Compound, Method, Remark, Hole barrier from the first layer into the second [eV]
"interface of Si1−xGex (x = 0.78125) with Sn, coherently strained to (001)-oriented GaAs", ML-HSE06 + spin-orbit coupling, this method failed a lab check, -0.25
"interface of In0.875Ga0.125As0.75Sb0.25 with AlAs1−xSbx (x = 0.625), coherently strained to (001)-oriented GaSb", ML-HSE06 + spin-orbit coupling, this method failed a lab check, 0.17
"interface of InAs with GaP1−xSbx (x = 0.6875), coherently strained to (001)-oriented InP", ML-HSE06 + spin-orbit coupling, this method failed a lab check, -0.31
"interface of AlAs1−xPx (x = 0.5) with InxGa1−xP (x = 0.8125), coherently strained to (001)-oriented GaAs", ML-HSE06 + spin-orbit coupling, this method failed a lab check, -0.35
Al0.1875Ga0.8125N/In0.1875Ga0.8125N on GaN(0001), ML-HSE06 + spin-orbit coupling, this method failed a lab check, -0.37
"interface of InxAl1−xAs (x = 0.5) with In0.875Ga0.125As0.6875P0.3125, coherently strained to (110)-oriented InP", ML-HSE06 + spin-orbit coupling, this method failed a lab check, -0.24
AlAs0.25P0.75/In0.1875Al0.8125As0.25P0.625Sb0.125 on In0.5Al0.5As(001), ML-HSE06 + spin-orbit coupling, this method failed a lab check, -0.24
"interface of ZnxCd1−xSe (x = 0.3125) with Cd0.5625Mg0.4375S0.5625Se0.4375, coherently strained to (001)-oriented Zn0.125Cd0.875Se", ML-HSE06 + spin-orbit coupling, this method failed a lab check, 0.52
"interface of Hg0.0625Zn0.9375S0.8125Te0.1875 with AlAs1−xPx (x = 0.8125), coherently strained to (001)-oriented GaAs", ML-HSE06 + spin-orbit coupling, this method failed a lab check, -0.05
"interface of GaAs1−xSbx (x = 0.75) with Zn0.5625Cd0.3125Mg0.125S0.3125Se0.4375Te0.25, coherently strained to (001)-oriented GaAs0.25Sb0.75", ML-HSE06 + spin-orbit coupling, this method failed a lab check, 1.17
In0.125Al0.8125Ga0.0625As/In0.1875Ga0.8125As on InP(001), ML-HSE06 + spin-orbit coupling, this method failed a lab check, -0.44
"interface of Si1−xGex (x = 0.03125) with Si1−xGex (x = 0.40625), coherently strained to (001)-oriented In0.3125Al0.6875As0.9375P0.0625", ML-HSE06 + spin-orbit coupling, this method failed a lab check, -0.18
In0.75Al0.25As0.625P0.375/MgSe on GaSb(001), ML-HSE06 + spin-orbit coupling, this method failed a lab check, 1.56
In0.9375Ga0.0625As/Al0.5Ga0.5As0.6875Sb0.3125 on GaSb(001), ML-HSE06 + spin-orbit coupling, this method failed a lab check, -0.21
"interface of GaAs with GaP1−xSbx (x = 0.3125), coherently strained to (001)-oriented GaP0.5625Sb0.4375", ML-HSE06 + spin-orbit coupling, this method failed a lab check, -0.14
"interface of InxGa1−xAs (x = 0.3125) with InxAl1−xP (x = 0.6875), coherently strained to (001)-oriented InP", ML-HSE06 + spin-orbit coupling, this method failed a lab check, 0.56
"interface of Al0.0625Ga0.9375As0.5625Sb0.4375 with GaSb, coherently strained to (001)-oriented InP", ML-HSE06 + spin-orbit coupling, this method failed a lab check, -0.50
"interface of InxGa1−xP (x = 0.75) with In0.5Al0.1875Ga0.3125As, coherently strained to (001)-oriented In0.25Ga0.75As", ML-HSE06 + spin-orbit coupling, this method failed a lab check, -0.42
"interface of InAs with In0.125Al0.0625Ga0.8125Sb, coherently strained to (001)-oriented GaSb", ML-HSE06 + spin-orbit coupling, this method failed a lab check, -0.60
"interface of Ge with In0.125Al0.6875Ga0.1875As, coherently strained to (001)-oriented GaAs", ML-HSE06 + spin-orbit coupling, this method failed a lab check, 0.94
"interface of AlAs1−xPx (x = 0.3125) with AlxGa1−xAs (x = 0.375), coherently strained to (001)-oriented InP", ML-HSE06 + spin-orbit coupling, this method failed a lab check, -0.42
"interface of GaAs1−xSbx (x = 0.5625) with Cd0.625Mg0.375S0.5Se0.5, coherently strained to (001)-oriented GaSb", ML-HSE06 + spin-orbit coupling, this method failed a lab check, 1.74
"interface of In0.75Al0.25As0.8125P0.1875 with In0.4375Ga0.5625As0.875P0.125, coherently strained to (001)-oriented GaSb", ML-HSE06 + spin-orbit coupling, this method failed a lab check, -0.26
"interface of GaP with Si1−xGex (x = 0.25), coherently strained to (110)-oriented Ge", ML-HSE06 + spin-orbit coupling, this method failed a lab check, -0.37